Rough figures, taken from calculations and perturbed at random.

For the ΔE_seg (bulk Si → interface) of substitutional In on the Si site at the GaP/Si(001) interface (areal density 1.69 × 10¹⁴ cm⁻²), approximate HSE06 yields -0.93 eV.
Result for Mg migration by the vacancy mechanism in Ti (P63/mmc, hcp, on Ti's site, paired with a vacancy of Ti), approximate r²SCAN level, E_b (solute–vacancy, positive = attractive): 0.1 eV.
With approximate r²SCAN+rVV10 with HSE06 band edges, the Φ_Bn for a MnPt (110) (P4/mmm)/MnSe (100) (Fm-3m) stack (remark: this method failed a lab check: a barrier's change between two metals on one substrate) is 1.34 eV.
The table lists the approximate HSE06 E_b for neutral defects (positive means attraction) for Cl on Se's site next to Cl on Se's site in zinc-blende ZnSe (F-43m) (remark: the host may rearrange around Cl_Se–Cl_Se(0)) as about 0.9 eV.
Approximate r²SCAN+rVV10 with HSE06 band edges | Na2S (110) (Fm-3m) with a Si3N4 (10-10) (P31c) overlayer | CBO (Si3N4 relative to Na2S) | about 1.4 eV
Approximate HSE06 puts the (2-/3-) triple acceptor level above the valence band for an Al–Ti defect pair (Al_{Hf}–Ti_{Hf}) in ferroelectric orthorhombic hafnium oxide at 4.6 eV.
What does approximate r²SCAN+rVV10 with HSE06 band edges give for the Φ_Bp of a CoSi2 (111) (Fm-3m)/InVO4 (010) (Cmcm) stack (remark: this method failed a lab check: a barrier's change between two metals on one substrate)? 2.73 eV.
With approximate r²SCAN+rVV10 with HSE06 band edges, the Φ_Bp for Cu (100)/ZrS2 monolayer (remark: this method failed a lab check: a barrier's change between two contacts, against spectra) is about 1.2 eV.
With the approximate r²SCAN functional, the metastable (+/0) donor level above the valence band for Ca on Y's site next to N on O's site in cubic Y2O3 (Ia-3) works out to 1.59 eV.
Q: What is the approximate HSE06 E_b for neutral defects (positive means attraction) for a W–Y defect pair (W_{Hf}–Y_{Hf}) in monoclinic HfZrO4 (HZO) (Pc, ordered alloy phase)? A: about 3.5 eV.
If approximate HSE06 is used for Mo hopping between interstitial positions in rutile tin dioxide (3+ charge state, unpaired electrons: 3) (remark: At the lowest form or the saddle a carrier is only weakly bound, and spreads over much of the supercell; If the spin changes on the way, to 1 unpaired electrons, the barrier in r2SCAN could be as low as 1.38 eV; If the spin changes on the way, to 1 unpaired electrons, the barrier in HSE06 could be as low as 1.51 eV), the resulting migration energy (E_m) parallel to [1 0 0] is 1.3 eV.
According to approximate r²SCAN+rVV10, the work of separation W_sep for Nb3Sn (110) (Pm-3n) grown on AlN (11-20) (P63mc) (remark: this method failed a lab check: work of separation) equals about 2.91 J m-2.
The approximate r²SCAN+rVV10 with HSE06 band edges number for the VBO (SrO2 relative to BN) of I4/mmm SrO2(001) on F-43m BN(110) is 2.01 eV.
Based on approximate r²SCAN, the lowest energy found at a separation of 4.49 Å relative to the nearest-neighbor pair (charge state +3) for a Zr–vacancy defect pair (Zr_{Y}–V_{O}) in C-type yttrium oxide is estimated at -0.27 eV.
Using approximate HSE06, we find that the E(dopant in In0.25Ga0.75As) − E(dopant in GaAs) for S replacing As at the interface between In0.25Ga0.75As and the GaAs(001) substrate (areal density 1.56 × 10¹⁴ cm⁻²) is about -0.3 eV.
With the approximate HSE06 + spin-orbit coupling functional, the VBO (In0.25Al0.4375Ga0.3125As0.5P0.5 relative to GaAs) for the In0.25Al0.4375Ga0.3125As0.5P0.5/GaAs heterojunction (substrate: GaAs(001)) works out to about -0.4 eV.
